Estimates for ideal, clean interfaces

ML-r2SCAN+rVV10 run on MoP(101̄1)/Ti₂InN(0001) interface finished: work of interfacial separation = 4.7 J/m2
ML-r2SCAN+rVV10 run on Ba(110) on top of BaO-ended BaSnO₃(001) (remark: this method failed a lab check: a work of adhesion's change between two substrates) finished: work of separation (WoS) = 0.9 J/m2
ML-r2SCAN+rVV10 run on BaSe(100)/Rb₂HgO₂(001) interface finished: work of interfacial separation = 0.2 J/m2
ML-r2SCAN+rVV10 run on Cd(101̄0)/FeB(001) interface finished: work of interfacial separation = 1.97 J/m2
ML-r2SCAN+rVV10 run on hexagonal NbN(101̄1)/WB₂(0001) interface finished: work of interfacial separation = 4.49 J/m2
ML-r2SCAN+rVV10 run on Zn(0001) on top of S-ended Ti₂SC(0001) (remark: this method has passed no lab check, and failed one on pairs that react) finished: work of separation (WoS) = 1.02 J/m2
ML-r2SCAN+rVV10 run on Fm-3m TaN(100) on C2/m Nb6C5(11-1) finished: work of interfacial separation = 3.44 J/m2
ML-r2SCAN+rVV10 run on hexagonal Co(101̄1)/hexagonal CdSe(101̄0) interface (remark: this method failed a lab check: work of separation) finished: work of interfacial separation = 1.28 J/m2
ML-r2SCAN+rVV10 run on Pt₂Ge₃(201)/AgCd₂GaS₄(100) interface (remark: this method failed a lab check: work of separation) finished: work of interfacial separation = 1 J/m2
ML-r2SCAN+rVV10 run on TmTl(110)/ScAl₃(110) interface finished: work of interfacial separation = 2.06 J/m2
ML-r2SCAN+rVV10 run on Fe₂B(101)/Ti₃O(101̄0) interface finished: work of interfacial separation = 4.3 J/m2
ML-r2SCAN+rVV10 run on PrPt₂(100)/AuSn(101̄0) interface finished: work of interfacial separation = 2.42 J/m2
ML-r2SCAN+rVV10 run on P63/mmc Zn(10-10) on P42/mnm NiF2(100) (remark: this method failed a lab check: work of separation) finished: work of interfacial separation = 0.49 J/m2
ML-r2SCAN+rVV10 run on IrO₂(101)/CoSi₂(110) interface finished: work of interfacial separation = 3.66 J/m2
ML-r2SCAN+rVV10 run on Fm-3m Co2FeAl(100) on R-3m Ba2NF(10-14) (remark: this method failed a lab check: work of separation) finished: work of interfacial separation = 2.24 J/m2
ML-r2SCAN+rVV10 run on Fm-3m Al(100) on Fm-3m Co2MnAl(111) finished: work of interfacial separation = 4.23 J/m2
ML-r2SCAN+rVV10 run on NbP(101)/Al(111) interface finished: work of interfacial separation = 2.54 J/m2
ML-r2SCAN+rVV10 run on P4/mmm TiAl(101) on P4/mmm CoPt(001) finished: work of interfacial separation = 5.14 J/m2
ML-r2SCAN+rVV10 run on Ir(111) on top of CaTiO₃(100) (remark: this method failed a lab check: a work of adhesion's change between two substrates) finished: work of separation (WoS) = 1.06 J/m2
ML-r2SCAN+rVV10 run on Sb(0001) on top of Y₂Si₂O₇(111) (remark: this method failed a lab check: a work of adhesion's change between two substrates) finished: work of separation (WoS) = 0.35 J/m2
ML-r2SCAN+rVV10 run on Ir₂P(110)/InGaSb₂(100) [zincblende (110)] interface (remark: this method failed a lab check: work of separation) finished: work of interfacial separation = 2.19 J/m2
ML-r2SCAN+rVV10 run on Ca(001) on top of MgAl₂O₄(001) (remark: this method failed a lab check: a work of adhesion's change between two substrates) finished: work of separation (WoS) = 0.6 J/m2
ML-r2SCAN+rVV10 run on Ag₂GeO₃(001)/KMgH₃(110) interface finished: work of interfacial separation = 1.76 J/m2
ML-r2SCAN+rVV10 run on Zr(0001) on TaN-ended Ta2N(11−21) (ε-Fe2N structure) (remark: this method has passed no lab check, and failed one on pairs that react) finished: work of separation (WoS) = 4.4 J/m2
ML-r2SCAN+rVV10 run on P6422 TaSi2(0001) on Fm-3m ErAs(100) finished: work of interfacial separation = 2.06 J/m2
ML-r2SCAN+rVV10 run on Ti₃AlN(110)/Li₂AgSb(110) interface (remark: this method failed a lab check: work of separation) finished: work of interfacial separation = 2.2 J/m2
ML-r2SCAN+rVV10 run on ZrNi₃(101̄0)/NiSi(001) interface finished: work of interfacial separation = 4.04 J/m2
ML-r2SCAN+rVV10 run on Fm-3m ZrN(100) on Pm-3n V3Ge(110) finished: work of interfacial separation = 3.87 J/m2
ML-r2SCAN+rVV10 run on CoSn(0001)/Cs(110) interface finished: work of interfacial separation = 0.94 J/m2
ML-r2SCAN+rVV10 run on RbNdS₂(101̄4)/BeO(112̄0) interface finished: work of interfacial separation = 0.6 J/m2
ML-r2SCAN+rVV10 run on W₅Si₃(101)/LaGaO₃(110) interface (remark: this method failed a lab check: work of separation) finished: work of interfacial separation = 2.23 J/m2
ML-r2SCAN+rVV10 run on tetragonal YSi₂(103)/La₂BiO₂(103) interface finished: work of interfacial separation = 1.44 J/m2